Estimated by a model fitted to DFT

Pnma IrSi(011) on Pnma IrGe(001) by surrogate r2SCAN+rVV10 -> work of interfacial separation 3.68 J/m^2
ThN(100) [Fm$\bar{3}$m] with a SiTe$_{2}$(01$\bar{1}$1) [P$\bar{3}$m1] overlayer by surrogate r2SCAN+rVV10 -> work of interfacial separation 1.97 J/m^2
NaYS$_{2}$(0001) [R$\bar{3}$m] with a GaAs(111)B [F$\bar{4}$3m] overlayer by surrogate r2SCAN+rVV10 -> work of interfacial separation 0.78 J/m^2
Pb(110) [Fm$\bar{3}$m] with a TaSe$_{3}$(001) [P2$_{1}$/m] overlayer by surrogate r2SCAN+rVV10 -> work of interfacial separation 0.72 J/m^2
I4/mmm NbGa3(001) on P6/mmm MgB2(0001) by surrogate r2SCAN+rVV10 -> work of interfacial separation 4.14 J/m^2
Cu(111) on MnP-type PdSi(011) by surrogate r2SCAN+rVV10 (remark: this method has passed no lab check, and failed one on pairs that react) -> work of separation (WoS) 2.84 J/m^2
Mg$_{3}$Nb$_{6}$O$_{11}$(0001) [P$\bar{3}$m1] with a W$_{2}$C(101) [Pbcn] overlayer by surrogate r2SCAN+rVV10 (remark: this method failed a lab check: work of separation) -> work of interfacial separation 2.06 J/m^2
YbPd(111) [Pm$\bar{3}$m] with a Ru$_{7}$B$_{3}$(0001) [P6$_{3}$mc] overlayer by surrogate r2SCAN+rVV10 -> work of interfacial separation 3.34 J/m^2
NiMnSb(100) [F$\bar{4}$3m] with a BaNbO$_{3}$(100) [Pm$\bar{3}$m] overlayer by surrogate r2SCAN+rVV10 -> work of interfacial separation 2.67 J/m^2
Ba$_{3}$P$_{2}$O$_{8}$(0001) [R$\bar{3}$m] with a Zn(0001) [P6$_{3}$/mmc] overlayer by surrogate r2SCAN+rVV10 (remark: this method failed a lab check: work of separation) -> work of interfacial separation 0.34 J/m^2
P63/mcm Sc5Ge3(0001) on P-3m1 HfTe2(0001) by surrogate r2SCAN+rVV10 -> work of interfacial separation 1.43 J/m^2
LaSn$_{3}$(111) [Pm$\bar{3}$m] with a CoB(001) [Pnma] overlayer by surrogate r2SCAN+rVV10 -> work of interfacial separation 2.8 J/m^2
KLaO$_{2}$(0001) [R$\bar{3}$m] with a Mn$_{2}$Au(110) [I4/mmm] overlayer by surrogate r2SCAN+rVV10 (remark: this method failed a lab check: work of separation) -> work of interfacial separation 0.3 J/m^2
P-3m1 Li2CeP2(0001) on P-421m AgYTe2(101) by surrogate r2SCAN+rVV10 -> work of interfacial separation 0.5 J/m^2
SiO$_{2}$(101) [P4$_{1}$2$_{1}$2] with an YNi$_{2}$(111) [Fd$\bar{3}$m] overlayer by surrogate r2SCAN+rVV10 (remark: this method failed a lab check: work of separation) -> work of interfacial separation 3.52 J/m^2
MgO(100) [Fm$\bar{3}$m] with a La$_{2}$O$_{2}$S(0001) [P$\bar{3}$m1] overlayer by surrogate r2SCAN+rVV10 -> work of interfacial separation 0.64 J/m^2
Cs(100) [Im$\bar{3}$m] with a NbRh$_{3}$(100) [Pm$\bar{3}$m] overlayer by surrogate r2SCAN+rVV10 -> work of interfacial separation 1.38 J/m^2
CaF$_{2}$(110) [Fm$\bar{3}$m] with an AuSn(0001) [P6$_{3}$/mmc] overlayer by surrogate r2SCAN+rVV10 (remark: this method failed a lab check: work of separation) -> work of interfacial separation 0.32 J/m^2
Na$_{2}$O(111) [Fm$\bar{3}$m] with a Sb(0001) [R$\bar{3}$m] overlayer by surrogate r2SCAN+rVV10 (remark: this method failed a lab check: work of separation) -> work of interfacial separation 0.34 J/m^2
Hf$_{3}$Al$_{3}$C$_{5}$(0001) [P6$_{3}$/mmc] with a TbZn(111) [Pm$\bar{3}$m] overlayer by surrogate r2SCAN+rVV10 -> work of interfacial separation 2.67 J/m^2
CaAgAs(0001) [P$\bar{6}$2m] with a Fe$_{3}$Al$_{2}$Si$_{4}$(001) [Cmcm] overlayer by surrogate r2SCAN+rVV10 (remark: this method failed a lab check: work of separation) -> work of interfacial separation 1.27 J/m^2
C2/m TiO(20-1) on I4/mmm TiAl3(001) by surrogate r2SCAN+rVV10 -> work of interfacial separation 2.45 J/m^2
NiSi(111) [Pnma] with an Y$_{2}$C(0001) [R$\bar{3}$m] overlayer by surrogate r2SCAN+rVV10 -> work of interfacial separation 3.34 J/m^2
Pnma Fe3C(110) on R-3m RbYS2(10-14) by surrogate r2SCAN+rVV10 (remark: this method failed a lab check: work of separation) -> work of interfacial separation 1.18 J/m^2
Ta(111) [Im$\bar{3}$m] with a MoO$_{2}$(10$\bar{1}$) [P2$_{1}$/c] overlayer by surrogate r2SCAN+rVV10 -> work of interfacial separation 3.44 J/m^2
P-62m TaN(11-20) on Pm-3m NbRh3(111) by surrogate r2SCAN+rVV10 -> work of interfacial separation 3.11 J/m^2
Ta$_{5}$Ge$_{3}$(110) [I4/mcm] with a Nb$_{3}$Si(110) [P4$_{2}$/n] overlayer by surrogate r2SCAN+rVV10 -> work of interfacial separation 4.97 J/m^2
MgSb$_{2}$O$_{6}$(100) [P4$_{2}$/mnm] with a CaO$_{2}$(001) [I4/mmm] overlayer by surrogate r2SCAN+rVV10 -> work of interfacial separation 0.62 J/m^2
P6/mmm FeSn(10-10) on F-43m BP(110) by surrogate r2SCAN+rVV10 (remark: this method failed a lab check: work of separation) -> work of interfacial separation 1.98 J/m^2
Ge$_{2}$ON$_{2}$(100) [Cmc2$_{1}$] with a Zr$_{5}$Si$_{3}$(10$\bar{1}$0) [P6$_{3}$/mcm] overlayer by surrogate r2SCAN+rVV10 (remark: this method failed a lab check: work of separation) -> work of interfacial separation 4.1 J/m^2
P63mc MoN(11-20) on P-3m1 PtSe2(0001) by surrogate r2SCAN+rVV10 -> work of interfacial separation 1.31 J/m^2
Sr$_{3}$As$_{4}$(110) [Fdd2] with a LaCuO$_{2}$(01$\bar{1}$2) [R$\bar{3}$m] overlayer by surrogate r2SCAN+rVV10 -> work of interfacial separation 0.86 J/m^2